compound; space group; functional; longitudinal sound velocity vL [km s⁻¹]
SrLa3Ce2PtRh2; R3m; ML-r2SCAN; 2.8
Ba3Ag2Se4; C2/m; ML-r2SCAN+rVV10; 3.5
Ag2GeOS2; Imm2; ML-r2SCAN+rVV10; 3.8
WTa6Pt; Amm2; ML-r2SCAN; 4.5
Sr5Cu3SiNi2; Pmma; ML-r2SCAN; 3.6
La2SrSn2; P4/mbm; ML-r2SCAN; 3.9
BaZnF4 (barium zinc fluoride); Pnnm; ML-r2SCAN+U; 4.4
BaAgGe; Pmma; ML-r2SCAN; 3.3
BaNi4Sb12; Im-3; ML-r2SCAN; 4.0
Zr2FePtBi2; I-42d; ML-r2SCAN; 4.3
K3Tl2Cl9; R-3c; ML-r2SCAN+rVV10; 2.8
Pt4As; P3m1; ML-r2SCAN; 3.9
BaSc2Rh; R3m; ML-r2SCAN; 3.4
Nb2Pt2GaSb; I-42d; ML-r2SCAN; 4.9
MgIrO4; Cmmm; ML-r2SCAN+U; 6.1
V24Ru3Rh7; C2/m; ML-r2SCAN; 6.7
Ta3V3Ni14; C2/m; ML-r2SCAN; 5.8
ScTi4Pd5; P4/mmm; ML-r2SCAN; 5.2
Ca2MgZnGa6Au7; P-4m2; ML-r2SCAN; 3.4
Y2Ir2In3; C2/m; ML-r2SCAN; 4.0
C10H2K4O8; P2_1/c; ML-r2SCAN+rVV10; 4.5
LiNb2S5; Cmcm; ML-r2SCAN; 4.5
Rh5AlRu2; I4/mmm; ML-r2SCAN; 6.3
TiIrMn2; R-3; ML-r2SCAN; 5.0
CaZnB2O5; P2_1/c; ML-r2SCAN; 6.7
BaIrSb4; Pmma; ML-r2SCAN; 3.5
YbAl3Sn3; R-3; ML-r2SCAN; 3.8
Ba9La3Zn2In6Co16; P-4m2; ML-r2SCAN; 3.1
Ta5AuS; F-43m; ML-r2SCAN+rVV10; 4.5
La2Al2Sb2P; I4/mmm; ML-r2SCAN+rVV10; 4.5
NdAg2N2; I4/mmm; ML-r2SCAN; 4.7
Sc6Te2AsSn3; C2/m; ML-r2SCAN; 4.5